{"formula": "Au2Sc", "sg": "Imma, no. 74", "xc": "ML-r²SCAN", "phonon contribution to the Helmholtz free energy (T = 600 K) [meV per atom]": -218}
{"formula": "Sr2MgSO6", "sg": "P21/c", "xc": "ML-r²SCAN", "phonon contribution to the Helmholtz free energy (T = 600 K) [meV per atom]": -32}
{"formula": "LiRh5S8", "sg": "F-43m", "xc": "ML-r²SCAN", "phonon contribution to the Helmholtz free energy (T = 600 K) [meV per atom]": -96}
{"formula": "MnGaS2", "sg": "C2/m", "xc": "ML-r2SCAN+rVV10", "phonon contribution to the Helmholtz free energy (T = 600 K) [meV per atom]": -145}
{"formula": "NaSc6Bi4As4", "sg": "P-3m1", "xc": "ML-r²SCAN", "phonon contribution to the Helmholtz free energy (T = 600 K) [meV per atom]": -183}
{"formula": "W5Li6K4O15", "sg": "P2_1/c, no. 14", "xc": "ML-r²SCAN", "phonon contribution to the Helmholtz free energy (T = 600 K) [meV per atom]": -49}
{"formula": "La5GeTe4", "sg": "I4/m, no. 87", "xc": "ML-r²SCAN", "phonon contribution to the Helmholtz free energy (T = 600 K) [meV per atom]": -231}
{"formula": "Se7H7NO6Zn", "sg": "C2/c", "xc": "ML-r2SCAN+rVV10", "phonon contribution to the Helmholtz free energy (T = 600 K) [meV per atom]": 8}
{"formula": "Cr2NiGeO6", "sg": "R3, no. 146", "xc": "ML-r2SCAN+U", "phonon contribution to the Helmholtz free energy (T = 600 K) [meV per atom]": -9}
{"formula": "C9H14O6", "sg": "P2_1, no. 4", "xc": "ML-r2SCAN+rVV10", "phonon contribution to the Helmholtz free energy (T = 600 K) [meV per atom]": 141}
{"formula": "BiPtFe", "sg": "F-43m, no. 216", "xc": "ML-r2SCAN+rVV10", "phonon contribution to the Helmholtz free energy (T = 600 K) [meV per atom]": -216}
{"formula": "Mn2TaBa4Te6AsO6", "sg": "C2/c, no. 15", "xc": "ML-r2SCAN+U", "phonon contribution to the Helmholtz free energy (T = 600 K) [meV per atom]": -169}
{"formula": "TiCs2BrCl3", "sg": "Pbam, no. 55", "xc": "ML-r2SCAN+U", "phonon contribution to the Helmholtz free energy (T = 600 K) [meV per atom]": -228}
{"formula": "Be5Mg5Sr2Te12", "sg": "C2/m, no. 12", "xc": "ML-r2SCAN+rVV10", "phonon contribution to the Helmholtz free energy (T = 600 K) [meV per atom]": -169}
{"formula": "Pd3Ge2", "sg": "R-3m, no. 166", "xc": "ML-r²SCAN", "phonon contribution to the Helmholtz free energy (T = 600 K) [meV per atom]": -191}
{"formula": "Na3H6LiO7As", "sg": "P-1", "xc": "ML-r2SCAN+rVV10", "phonon contribution to the Helmholtz free energy (T = 600 K) [meV per atom]": 50}
{"formula": "AlAgSr2O2S2", "sg": "P3m1, no. 156", "xc": "ML-r²SCAN", "phonon contribution to the Helmholtz free energy (T = 600 K) [meV per atom]": -120}
{"formula": "SrCa2AgSi8", "sg": "P-1", "xc": "ML-r²SCAN", "phonon contribution to the Helmholtz free energy (T = 600 K) [meV per atom]": -117}
{"formula": "Pd2La", "sg": "I4/mmm, no. 139", "xc": "ML-r²SCAN", "phonon contribution to the Helmholtz free energy (T = 600 K) [meV per atom]": -235}
{"formula": "MnSnAs2O8", "sg": "P2_1/m, no. 11", "xc": "ML-r2SCAN+U", "phonon contribution to the Helmholtz free energy (T = 600 K) [meV per atom]": -37}
{"formula": "Mo2InCsO8", "sg": "P-3, no. 147", "xc": "ML-r²SCAN", "phonon contribution to the Helmholtz free energy (T = 600 K) [meV per atom]": -91}
{"formula": "Hf4Y4S7O7", "sg": "Fd-3m, no. 227", "xc": "ML-r²SCAN", "phonon contribution to the Helmholtz free energy (T = 600 K) [meV per atom]": -90}
{"formula": "Rh12Zr2P7", "sg": "P-3, no. 147", "xc": "ML-r²SCAN", "phonon contribution to the Helmholtz free energy (T = 600 K) [meV per atom]": -127}
{"formula": "Tl2AgTaS4", "sg": "R3", "xc": "ML-r2SCAN+rVV10", "phonon contribution to the Helmholtz free energy (T = 600 K) [meV per atom]": -220}
{"formula": "Sr2SF2", "sg": "I4/mmm, no. 139", "xc": "ML-r2SCAN+rVV10", "phonon contribution to the Helmholtz free energy (T = 600 K) [meV per atom]": -131}
{"formula": "GaAgSiO4", "sg": "I-4, no. 82", "xc": "ML-r²SCAN", "phonon contribution to the Helmholtz free energy (T = 600 K) [meV per atom]": -47}
{"formula": "GaMnGe", "sg": "P4/nmm, no. 129", "xc": "ML-r²SCAN", "phonon contribution to the Helmholtz free energy (T = 600 K) [meV per atom]": -165}
{"formula": "OsBiCrIO10", "sg": "Pcca, no. 54", "xc": "ML-r2SCAN+U", "phonon contribution to the Helmholtz free energy (T = 600 K) [meV per atom]": -52}
{"formula": "Zn5In3Cu12As2Pd8", "sg": "F-43m, no. 216", "xc": "ML-r²SCAN", "phonon contribution to the Helmholtz free energy (T = 600 K) [meV per atom]": -186}
{"formula": "IrSnBr5", "sg": "C2/m, no. 12", "xc": "ML-r2SCAN+rVV10", "phonon contribution to the Helmholtz free energy (T = 600 K) [meV per atom]": -221}
{"formula": "RuCa2OF6", "sg": "Cc, no. 9", "xc": "ML-r²SCAN", "phonon contribution to the Helmholtz free energy (T = 600 K) [meV per atom]": -79}
{"formula": "SrS2N2", "sg": "P-3m1, no. 164", "xc": "ML-r²SCAN", "phonon contribution to the Helmholtz free energy (T = 600 K) [meV per atom]": -94}